- CaBi2O4 [Pnma, orthorhombic], neutral V_Ca, Ca-rich: ML-r2SCAN energy of formation 8.0 eV